{"formula": "junction between CdSeTe (Te fraction 0.6875) and In₀.₀₆₂₅Al₀.₂₅Ga₀.₆₈₇₅Sb, coherently strained to (001)-oriented Cd₀.₃₇₅Mg₀.₆₂₅Se", "xc": "ML-HSE06 + SOC", "remark": "this method failed a lab check", "conduction-band offset (In₀.₀₆₂₅Al₀.₂₅Ga₀.₆₈₇₅Sb minus CdSe₀.₃₁₂₅Te₀.₆₈₇₅) [eV]": 0.60}
{"formula": "junction between In₀.₁₂₅Al₀.₆₈₇₅Ga₀.₁₈₇₅N and In₀.₁₂₅Al₀.₆₂₅Ga₀.₂₅N, coherently strained to (0001)-oriented GaN", "xc": "ML-HSE06 + SOC", "remark": "this method failed a lab check", "conduction-band offset (In₀.₁₂₅Al₀.₆₂₅Ga₀.₂₅N minus In₀.₁₂₅Al₀.₆₈₇₅Ga₀.₁₈₇₅N) [eV]": -0.08}
{"formula": "junction between InGaAs (In fraction 0.875) and In₀.₁₂₅Al₀.₅₆₂₅Ga₀.₃₁₂₅As, coherently strained to (001)-oriented InP", "xc": "ML-HSE06 + SOC", "remark": "this method failed a lab check", "conduction-band offset (In₀.₁₂₅Al₀.₅₆₂₅Ga₀.₃₁₂₅As minus In₀.₈₇₅Ga₀.₁₂₅As) [eV]": 0.85}
{"formula": "junction between In₀.₆₂₅Ga₀.₃₇₅P₀.₇₅Sb₀.₂₅ and ZnSeTe (Te fraction 0.875), coherently strained to (001)-oriented GaAs₀.₁₈₇₅Sb₀.₈₁₂₅", "xc": "ML-HSE06 + SOC", "remark": "this method failed a lab check", "conduction-band offset (ZnSe₀.₁₂₅Te₀.₈₇₅ minus In₀.₆₂₅Ga₀.₃₇₅P₀.₇₅Sb₀.₂₅) [eV]": 0.92}
{"formula": "junction between HgMgS (Hg fraction 0.5625) and InGaP (In fraction 0.75), coherently strained to (001)-oriented InP", "xc": "ML-HSE06 + SOC", "remark": "this method failed a lab check", "conduction-band offset (In₀.₇₅Ga₀.₂₅P minus Hg₀.₅₆₂₅Mg₀.₄₃₇₅S) [eV]": 0.41}
{"formula": "In0.25Ga0.75P/In0.25Al0.75As0.8125P0.1875 on Zn0.25Cd0.75Se(001)", "xc": "ML-HSE06 + SOC", "remark": "this method failed a lab check", "conduction-band offset (In₀.₂₅Al₀.₇₅As₀.₈₁₂₅P₀.₁₈₇₅ minus In₀.₂₅Ga₀.₇₅P) [eV]": 0.25}
{"formula": "junction between AlGaP (Al fraction 0.75) and ZnCdSe (Zn fraction 0.8125), coherently strained to (001)-oriented GaAs", "xc": "ML-HSE06 + SOC", "remark": "this method failed a lab check", "conduction-band offset (Zn₀.₈₁₂₅Cd₀.₁₈₇₅Se minus Al₀.₇₅Ga₀.₂₅P) [eV]": 0.01}
{"formula": "ZnS0.5625Te0.4375/AlP on AlAs0.125P0.875(001)", "xc": "ML-HSE06 + SOC", "remark": "this method failed a lab check", "conduction-band offset (AlP minus ZnS₀.₅₆₂₅Te₀.₄₃₇₅) [eV]": -0.55}
{"formula": "junction between InGaAs (In fraction 0.5) and Hg₀.₅Cd₀.₃₇₅Mg₀.₁₂₅S₀.₅₆₂₅Te₀.₄₃₇₅, coherently strained to (001)-oriented ZnTe", "xc": "ML-HSE06 + SOC", "remark": "this method failed a lab check", "conduction-band offset (Hg₀.₅Cd₀.₃₇₅Mg₀.₁₂₅S₀.₅₆₂₅Te₀.₄₃₇₅ minus In₀.₅Ga₀.₅As) [eV]": 0.03}
{"formula": "junction between GaAsP (P fraction 0.0625) and Al₀.₅Ga₀.₅As₀.₈₁₂₅Sb₀.₁₈₇₅, coherently strained to (110)-oriented GaAs₀.₀₆₂₅P₀.₉₃₇₅", "xc": "ML-HSE06 + SOC", "remark": "this method failed a lab check", "conduction-band offset (Al₀.₅Ga₀.₅As₀.₈₁₂₅Sb₀.₁₈₇₅ minus GaAs₀.₉₃₇₅P₀.₀₆₂₅) [eV]": -0.31}
{"formula": "junction between gallium arsenide and Si₀.₆₈₇₅Ge₀.₁₈₇₅Sn₀.₁₂₅, coherently strained to (001)-oriented In₀.₁₈₇₅Al₀.₈₁₂₅P", "xc": "ML-HSE06 + SOC", "remark": "this method failed a lab check", "conduction-band offset (Si₀.₆₈₇₅Ge₀.₁₈₇₅Sn₀.₁₂₅ minus GaAs) [eV]": -0.37}
{"formula": "junction between GaAsSb (Sb fraction 0.9375) and GaPSb (Sb fraction 0.875), coherently strained to (110)-oriented GaP₀.₁₂₅Sb₀.₈₇₅", "xc": "ML-HSE06 + SOC", "remark": "this method failed a lab check", "conduction-band offset (GaP₀.₁₂₅Sb₀.₈₇₅ minus GaAs₀.₀₆₂₅Sb₀.₉₃₇₅) [eV]": -0.06}
{"formula": "Si0.59375Ge0.28125Sn0.125/Ge on GaAs(001)", "xc": "ML-HSE06 + SOC", "remark": "this method failed a lab check", "conduction-band offset (Ge minus Si₀.₅₉₃₇₅Ge₀.₂₈₁₂₅Sn₀.₁₂₅) [eV]": 0.21}
{"formula": "junction between In₀.₆₂₅Al₀.₃₇₅As₀.₇₅P₀.₂₅ and Al₀.₀₆₂₅Ga₀.₉₃₇₅As₀.₄₃₇₅Sb₀.₅₆₂₅, coherently strained to (001)-oriented InP", "xc": "ML-HSE06 + SOC", "remark": "this method failed a lab check", "conduction-band offset (Al₀.₀₆₂₅Ga₀.₉₃₇₅As₀.₄₃₇₅Sb₀.₅₆₂₅ minus In₀.₆₂₅Al₀.₃₇₅As₀.₇₅P₀.₂₅) [eV]": 0.11}
{"formula": "junction between In₀.₂₅Ga₀.₇₅As₀.₄₃₇₅P₀.₅₆₂₅ and SiGe (Ge fraction 0.75), coherently strained to (001)-oriented Al₀.₂₅Ga₀.₇₅P", "xc": "ML-HSE06 + SOC", "remark": "this method failed a lab check", "conduction-band offset (Si₀.₂₅Ge₀.₇₅ minus In₀.₂₅Ga₀.₇₅As₀.₄₃₇₅P₀.₅₆₂₅) [eV]": -0.24}
{"formula": "junction between ZnCdSe (Zn fraction 0.3125) and Zn₀.₅Hg₀.₅Se₀.₆₈₇₅Te₀.₃₁₂₅, coherently strained to (110)-oriented In₀.₇₅Al₀.₂₅As", "xc": "ML-HSE06 + SOC", "remark": "this method failed a lab check", "conduction-band offset (Zn₀.₅Hg₀.₅Se₀.₆₈₇₅Te₀.₃₁₂₅ minus Zn₀.₃₁₂₅Cd₀.₆₈₇₅Se) [eV]": -0.32}
{"formula": "GaP/In0.3125Ga0.6875P on Al0.0625Ga0.9375As0.625Sb0.375(001)", "xc": "ML-HSE06 + SOC", "remark": "this method failed a lab check", "conduction-band offset (In₀.₃₁₂₅Ga₀.₆₈₇₅P minus GaP) [eV]": 0.21}
{"formula": "junction between InGaAs (In fraction 0.375) and InAlAs (In fraction 0.125), coherently strained to (001)-oriented In₀.₆₂₅Al₀.₃₇₅As", "xc": "ML-HSE06 + SOC", "remark": "this method failed a lab check", "conduction-band offset (In₀.₁₂₅Al₀.₈₇₅As minus In₀.₃₇₅Ga₀.₆₂₅As) [eV]": 0.74}
{"formula": "In0.125Al0.875N/In0.125Al0.375Ga0.5N on In0.375Al0.625N(10−10)", "xc": "ML-HSE06 + SOC", "remark": "this method failed a lab check", "conduction-band offset (In₀.₁₂₅Al₀.₃₇₅Ga₀.₅N minus In₀.₁₂₅Al₀.₈₇₅N) [eV]": -0.47}
{"formula": "junction between InGaAs (In fraction 0.5) and AlAsSb (Sb fraction 0.5625), coherently strained to (001)-oriented GaAs", "xc": "ML-HSE06 + SOC", "remark": "this method failed a lab check", "conduction-band offset (AlAs₀.₄₃₇₅Sb₀.₅₆₂₅ minus In₀.₅Ga₀.₅As) [eV]": 0.40}
{"formula": "junction between gallium arsenide and In₀.₃₇₅Al₀.₆₂₅As₀.₃₇₅Sb₀.₆₂₅, coherently strained to (001)-oriented GaSb", "xc": "ML-HSE06 + SOC", "remark": "this method failed a lab check", "conduction-band offset (In₀.₃₇₅Al₀.₆₂₅As₀.₃₇₅Sb₀.₆₂₅ minus GaAs) [eV]": 0.94}
{"formula": "junction between silicon and gallium arsenide, coherently strained to (110)-oriented AlP", "xc": "ML-HSE06 + SOC", "remark": "this method failed a lab check", "conduction-band offset (GaAs minus Si) [eV]": 0.38}
{"formula": "junction between GaAs₀.₅P₀.₃₇₅Sb₀.₁₂₅ and InAlAs (In fraction 0.5625), coherently strained to (001)-oriented GaAs", "xc": "ML-HSE06 + SOC", "remark": "this method failed a lab check", "conduction-band offset (In₀.₅₆₂₅Al₀.₄₃₇₅As minus GaAs₀.₅P₀.₃₇₅Sb₀.₁₂₅) [eV]": -0.16}
{"formula": "junction between InGaAs (In fraction 0.8125) and In₀.₃₁₂₅Al₀.₆₈₇₅As₀.₇₅Sb₀.₂₅, coherently strained to (001)-oriented InP", "xc": "ML-HSE06 + SOC", "remark": "this method failed a lab check", "conduction-band offset (In₀.₃₁₂₅Al₀.₆₈₇₅As₀.₇₅Sb₀.₂₅ minus In₀.₈₁₂₅Ga₀.₁₈₇₅As) [eV]": 0.98}